Estimates, from a fitted model

For each compound: ML-estimated elastic modulus [GPa]; ML-estimated Debye temperature Θ_D [K]; ML-estimated bulk modulus [GPa]; ML-estimated atomic volume [Å³]; ML-estimated coefficient of thermal conductivity [W/m·K]
Pt₂ScC | 186 290 201 13.9 15
Na₂HgGeSe₄ | 28.0 169 27.1 25 0.58
Nd2MgRuO6 | 175 443 155 12.0 3.1
Ge₁.₀₄Co₁.₉₆ | 207 403 193 11.7 12
Ti₀.₄₇Zr₀.₅₃B₂ | 545 1033 240 9.4 110
Ni₃HgN | 157 273 166 11.6 18
Sb6Nb | 86 227 57 27 12
Mg₁.₉₉Zn₀.₀₁Si | 107 573 54 21 6.5